Properties predicted by machine learning for possibly hypothetical materials (not first-principles results)

Within ML-r2SCAN+rVV10 with HSE06 band edges, I4/m Zr5Te4(100) on Fm-3m Li3Sb(110), fit 2 (remark: this method failed a lab check) is found to have an electron Schottky barrier of 0.44 eV.
Within ML-r2SCAN, In4 S4 Si1 (Pa-3) is found to have an αV/3 at 300 K of 6.9 10⁻⁶/K.
Co1 N1 Si1 Y1 (P4/nmm) was studied in ML-r2SCAN, where its plasma frequency ωp equals 3.48 eV.
Within ML-r2SCAN+rVV10, Ba3 P3 Sc1 (Pnma) is found to have a bulk elastic modulus of 39.6 GPa.